Estimates for ideal, clean interfaces

Q: What does ML-r²SCAN+rVV10 give for B2 TbMg(110)/cubic ScN(100) (remark: this method failed a lab check: work of separation)?
A: The interface separation energy is 1.6 J m⁻².

Q: What does ML-r²SCAN+rVV10 give for K(110) on KCl(001) (rock salt structure) (remark: this method failed a lab check: a work of adhesion's change between two substrates)?
A: The work of interfacial separation per unit area is 0.21 J m⁻².

Task: estimate the ML-r²SCAN+rVV10 result for C49 ZrSi$_2$(021)/monoclinic Ga$_2$O$_3$(100) (remark: this method failed a lab check: work of separation).
Answer: interface separation energy 0.65 J m⁻²

Q: What does ML-r²SCAN+rVV10 give for Zr(0001) deposited on α-cristobalite-structured SiO$_2$(111) (remark: this method failed a lab check: a work of adhesion's change between two substrates)?
A: The work of interfacial separation per unit area is 2.22 J m⁻².

Q: What does ML-r²SCAN+rVV10 give for hexagonal Mg(10$\bar{1}$0)/orthorhombic Cu$_3$Sn(100)?
A: The interface separation energy is 1.76 J m⁻².

Task: estimate the ML-r²SCAN+rVV10 result for Li(110) deposited on LaB$_6$(111) (remark: this method has passed no lab check, and failed one on pairs that react).
Answer: work of interfacial separation per unit area 1.43 J m⁻²

Task: estimate the ML-r²SCAN+rVV10 result for Cd(0001) deposited on YSi(111) (remark: this method has passed no lab check, and failed one on pairs that react).
Answer: work of interfacial separation per unit area 1.33 J m⁻²

Q: What does ML-r²SCAN+rVV10 give for tetragonal TiSb$_2$(101)/cubic ZnSe(110) (remark: this method failed a lab check: work of separation)?
A: The interface separation energy is 0.7 J m⁻².

Q: What does ML-r²SCAN+rVV10 give for Cmcm CrB(010) on Fm-3m TaN(100)?
A: The interface separation energy is 3.56 J m⁻².

Task: estimate the ML-r²SCAN+rVV10 result for cubic ZrN(100)/cubic Mo$_3$Ge(110).
Answer: interface separation energy 3.23 J m⁻²

Task: estimate the ML-r²SCAN+rVV10 result for pyroxene-type BiGaO$_3$(100)/Ruddlesden-Popper Ba$_2$ZrS$_4$(001).
Answer: interface separation energy 1.12 J m⁻²

Q: What does ML-r²SCAN+rVV10 give for rhombohedral HgIn(10$\bar{1}$4)/TiSi$_2$(010) [Cmcm]?
A: The interface separation energy is 1.97 J m⁻².

Task: estimate the ML-r²SCAN+rVV10 result for orthorhombic Cs$_2$Se$_3$(110)/tetragonal BaAl$_2$Te$_4$(100).
Answer: interface separation energy 0.38 J m⁻²

Q: What does ML-r²SCAN+rVV10 give for cubic ZnAl$_2$O$_4$(100)/cubic SiGe(110)?
A: The interface separation energy is 2.26 J m⁻².

Q: What does ML-r²SCAN+rVV10 give for Al(111) on La2SiO5(−101) (X1 oxyorthosilicate structure) (remark: this method failed a lab check: a work of adhesion's change between two substrates)?
A: The work of interfacial separation per unit area is 1.04 J m⁻².

Task: estimate the ML-r²SCAN+rVV10 result for Fm-3m ScSb(100) on P4/mmm FePd(101).
Answer: interface separation energy 2.16 J m⁻²

Q: What does ML-r²SCAN+rVV10 give for P2/c ScNbO4(010) on P-3m1 CaMg2N2(10-11)?
A: The interface separation energy is 1.16 J m⁻².

Q: What does ML-r²SCAN+rVV10 give for orthorhombic RuB$_2$(110)/FeB-type ZrGe(110)?
A: The interface separation energy is 2.99 J m⁻².

Task: estimate the ML-r²SCAN+rVV10 result for rock-salt ThSe(100)/trigonal SrZn$_2$P$_2$(0001) (remark: this method failed a lab check: work of separation).
Answer: interface separation energy 0.89 J m⁻²

Task: estimate the ML-r²SCAN+rVV10 result for β′-TaRu(110)/orthorhombic PdGe(111).
Answer: interface separation energy 3.48 J m⁻²

Task: estimate the ML-r²SCAN+rVV10 result for Pm-3m ZrIr3(100) on F-43m GaAs(110) (remark: this method failed a lab check: work of separation).
Answer: interface separation energy 3.25 J m⁻²

Task: estimate the ML-r²SCAN+rVV10 result for Pnnm NiSb2(010) on P-3m1 CaCd2As2(0001) (remark: this method failed a lab check: work of separation).
Answer: interface separation energy 0.75 J m⁻²

Q: What does ML-r²SCAN+rVV10 give for P-3m1 Ag2F(01-11) on Pnma IrGe(001)?
A: The interface separation energy is 1.82 J m⁻².

Task: estimate the ML-r²SCAN+rVV10 result for cubic TiN(100)/pyrochlore La$_2$Sn$_2$O$_7$(100) (remark: this method failed a lab check: work of separation).
Answer: interface separation energy 1.63 J m⁻²